Learned estimates of DFT results.

| formula | symmetry | theory | remark | result |
|---|---|---|---|---|
| amorphous Te39Bi24Nb20La17 oxide | - | ML-r2SCAN+rVV10 | a learned potential made the glass | tensile modulus 50.7 GPa |
| Cd(0001)–α-silicon nitride-type Si3N4(10−10) interface | - | ML-r2SCAN+rVV10 with HSE06 band edges | - | n-type Schottky barrier 3.93 eV |
| Sn2Be2As3P(20-1) slab | C2 | ML-r²SCAN | - | ionisation energy 5.16 eV |
| Cs2Co2S3O12 | P212121 | ML-r2SCAN+U | - | hole effective mass 25.0 m0 |